KInO2 (#33), Pd replacing In
functional: ML-DD-RSH-CAM
remark: further charges may be stable
trap level Et − Ev (0/-1): 3.72 eV

LiMg(CO3)(OH) (Pmn21), interstitial O
functional: ML-r2SCAN with HSE06 band edges
remark: further charges may be stable
trap level Et − Ev (0/-1): 3.05 eV

W2Si3As3SeS3 (R3), F on S's site
functional: ML-r2SCAN+rVV10 with HSE06 band edges
remark: further charges may be stable
trap level Et − Ev (0/-1): 1.12 eV

YVO4 (C2/c), W on V's site
functional: ML-HSE06 hybrid DFT
remark: further charges may be stable
trap level Et − Ev (0/-1): 4.43 eV

Ba(AsF6)2 (P1), C on As's site
functional: ML-r2SCAN+rVV10 with HSE06 band edges
remark: further charges may be stable
trap level Et − Ev (0/-1): 4.04 eV

silver gallium sulfide (#122), Mg replacing Ga
functional: ML-r2SCAN with HSE06 band edges
remark: further charges may be stable
trap level Et − Ev (0/-1): 0.14 eV

cadmium hafnate (#61), O self-interstitial
functional: ML-r2SCAN with HSE06 band edges
remark: further charges may be stable
trap level Et − Ev (0/-1): 2.39 eV

calcium metagermanate (#62), Pd replacing O
functional: ML-r2SCAN with HSE06 band edges
remark: further charges may be stable
trap level Et − Ev (0/-1): 3.29 eV

silver aluminum sulfide (#122), Cr replacing Al
functional: ML-DD-RSH-CAM
remark: further charges may be stable
trap level Et − Ev (0/-1): 1.82 eV

Au3ScO6 (P-1), Ni on Sc's site
functional: ML-r2SCAN with HSE06 band edges
remark: further charges may be stable
trap level Et − Ev (0/-1): 1.05 eV

Mg2CdZnSe4 (I-42m), Li on Cd's site
functional: ML-r2SCAN+rVV10 with HSE06 band edges
remark: further charges may be stable
trap level Et − Ev (0/-1): 0.63 eV

C15H11Cl2NO2 (#2), H-site vacancy
functional: ML-r2SCAN+rVV10 with HSE06 band edges
remark: further charges may be stable
trap level Et − Ev (0/-1): 2.69 eV

tin disulfide (#186), Al replacing Sn
functional: ML-r2SCAN+rVV10 with HSE06 band edges
remark: further charges may be stable
trap level Et − Ev (0/-1): 0.74 eV

lanthanum copper oxyselenide (#129), N replacing O
functional: ML-HSE06 hybrid DFT
remark: further charges may be stable
trap level Et − Ev (0/-1): 0.01 eV

Ca11Hf2V6O30 (#14), Li replacing Ca
functional: ML-HSE06 hybrid DFT
remark: further charges may be stable
trap level Et − Ev (0/-1): 0.85 eV

CsRbNaSb (#164), Li replacing Rb
functional: ML-HSE06 hybrid DFT
remark: further charges may be stable
trap level Et − Ev (0/-1): 1.20 eV

strontium selenogallate (#70), Ga-on-Sr antisite
functional: ML-HSE06 hybrid DFT
remark: further charges may be stable
trap level Et − Ev (0/-1): 1.17 eV

Mg2CrV3O11 (P-1), O vacancy
functional: ML-DD-RSH-CAM
remark: further charges may be stable
trap level Et − Ev (0/-1): 4.47 eV

DySeF (#129), Se-on-F antisite
functional: ML-r2SCAN with HSE06 band edges
remark: further charges may be stable; 4f levels left out
trap level Et − Ev (0/-1): 0.66 eV

CdGeAsP (#24), Al replacing Ge
functional: ML-HSE06 hybrid DFT
remark: further charges may be stable
trap level Et − Ev (0/-1): 0.01 eV

minrecordite CaZn(CO3)2, La replacing Zn
functional: ML-HSE06 hybrid DFT
remark: further charges may be stable
trap level Et − Ev (0/-1): 5.15 eV

Ta2Co2AlSb (#122), Al-on-Sb antisite
functional: ML-HSE06 hybrid DFT
remark: further charges may be stable
trap level Et − Ev (0/-1): 0.26 eV

ZnAs2 (P21/c), C on As's site
functional: ML-DD-RSH-CAM
remark: further charges may be stable
trap level Et − Ev (0/-1): 0.04 eV

Ca3Al2N4 (#15), Li replacing Ca
functional: ML-r2SCAN with HSE06 band edges
remark: further charges may be stable
trap level Et − Ev (0/-1): 0.46 eV

NaB4C2N3 (C2/c), Na on N's site
functional: ML-HSE06 hybrid DFT
remark: further charges may be stable
trap level Et − Ev (0/-1): 2.15 eV

ordered In0.875Ga0.125As (#216), Mg replacing Ga
functional: ML-DD-RSH-CAM
remark: further charges may be stable
trap level Et − Ev (0/-1): 0.01 eV

SrAu2O4 (#88), Sr-on-Au antisite
functional: ML-HSE06 hybrid DFT
remark: further charges may be stable
trap level Et − Ev (0/-1): 0.96 eV

TlGeSe3 (#2), N replacing Se
functional: ML-HSE06 hybrid DFT
remark: further charges may be stable
trap level Et − Ev (0/-1): 0.52 eV

Na3NbS4 (P-43m), S vacancy
functional: ML-HSE06 hybrid DFT
remark: further charges may be stable
trap level Et − Ev (0/-1): 3.86 eV

germanium dioxide (#136), Mn replacing Ge
functional: ML-r2SCAN with HSE06 band edges
remark: further charges may be stable
trap level Et − Ev (0/-1): 3.26 eV

YCdAsO (P4/nmm), Li on Cd's site
functional: ML-HSE06 hybrid DFT
remark: further charges may be stable
trap level Et − Ev (0/-1): 0.00 eV

novgorodovaite (Ca2(C2O4)Cl2·2H2O), N replacing O
functional: ML-DD-RSH-CAM
remark: further charges may be stable
trap level Et − Ev (0/-1): 4.73 eV